- Sc2OC (I4_1/amd, tetragonal): ML-GGA-PBEsol formation energy -2.0 eV/atom
- YAg4B (P6/mmm, hexagonal): ML-r²SCAN shear modulus 33 GPa
- anti-K2NiF4-type Ca4Bi2O, Pb-on-Bi substitution: an ML model of the study of a defect (r2SCAN+rVV10, against HSE06's band edges) (remark: further charges may be stable) defect's formation energy in mid-gap, under the growth that favours it 0.1 eV
- Ce6Mg3Fe4Ag2 (Cmmm, orthorhombic): ML-r²SCAN shear modulus 21 GPa
- Gd13In2 (C2/m, monoclinic): ML-r2SCAN+rVV10 formation energy -0.1 eV/atom
- MgCuSb (P4/nmm, tetragonal): ML-r²SCAN formation energy -0.2 eV/atom
- a-Si0.66Zn0.25B0.09O1.705: ML-r²SCAN (remark: a learned potential made the glass) static dielectric constant 5.2
- La18Zn4Ga2Fe3 (P-1): ML-r²SCAN formation energy -0.1 eV/atom
- SrHgO2 (R-3m, rhombohedral): ML-r2SCAN, quasi-harmonic to first order mean linear thermal expansion at 300 K by r2SCAN 8 10⁻⁶/K
- Mn2(BO3)Cl (R-3c, rhombohedral), neutral O vacancy defect, O-rich: ML-r²SCAN formation energy 5.8 eV
- Bi2HfS5 (Pnma, orthorhombic): ML-HSE predicted band gap 1.7 eV
- PdVSe4 (C2/m, monoclinic), interchange of one Pd atom and one V atom, charge: 0: ML-r2SCAN+rVV10 energy to exchange two nearby atoms 0.5 eV
- Si9H6EuN3O7 (P-1): ML-r2SCAN+rVV10 electron effective mass 13 m_e
- FeZn2Ga2 (I4/mmm): ML-r²SCAN resistivity at 300 K 20 μΩ cm
- CaLa2O4 (I-42d, tetragonal): ML-HSE predicted band gap 5.2 eV
- HfZr2Hg12P6Se15 (P-31m, trigonal): ML-r2SCAN+rVV10 (remark: without LO-TO splitting) highest zone-center phonon 468 cm-1
- Ba3YTaAl6TeO18 (P-1, triclinic): ML-r²SCAN electron effective mass 3 m_e
- Ca2ZnAs2 (Cmc2_1, orthorhombic), As vacancy defect: ML-DD-RSH-CAM (remark: further charges may be stable) transition level above valence band (+1/0) 1.3 eV
- SrRhAl2 (Cmcm), (130) surface: ML-r²SCAN work function 3.5 eV
- La6SiAs2W3O28 (C2, monoclinic), Si vacancy defect: ML-r2SCAN with HSE06 band edges (remark: further charges may be stable) transition level above valence band (0/-1) 2.0 eV
- ordered Cd0.2Zn0.8Se (R3m, rhombohedral), Li-on-Zn substitution: ML-HSE (remark: further charges may be stable) transition level above valence band (0/-1) 0.1 eV
- platinum, Mg as a dilute alloying solute: ML-r²SCAN heat of solution from its element -2.6 eV
- MgPtIn (Pnma), (301) surface: ML-r²SCAN work function 4.0 eV